Estimates, from a fitted model

For each compound: ML-estimated photoelectric threshold [electron volts]; ML-estimated thermal conductivity [W m⁻¹ K⁻¹]; ML-estimated energy gap [eV]; ML-estimated enthalpy of formation [eV/atom]
As5BaGa3Zn2 is 4.60 1.63 0.91 -0.51
CrF6LiSm is 6.11 1.88 4.07 -3.53
Ag3C2I5 is 5.91 0.58 2.46 0.11
CdKSb is 3.47 1.64 0.33 -0.46
Ge2Se3 is 5.75 2.05 1.91 -0.34
Ag3Br5Cd is 7.03 0.393 2.76 -0.69
K0.85Li0.15TmS2 is 5.68 2.85 3.90 -2.14
trigonal Bi2I9Tl3 (space group #164) is 6.27 0.321 1.79 -0.51
K12BaCd5As2P6 is 2.79 0.78 1.13 -0.53
HfS0.27Se1.73 is 6.28 3.88 1.20 -1.52
TeI2 is 5.75 0.85 1.48 -0.09
ClN is 8.31 2.20 4.48 0.16
Eu4Mg3Se9 is 5.27 1.69 1.68 -1.78
CaH0.8F1.2 is 6.66 5.6 6.71 -2.82
CCl3H5N2Sn is 6.83 1.09 3.42 -0.49
Ge2OS is 5.78 2.51 1.86 -0.81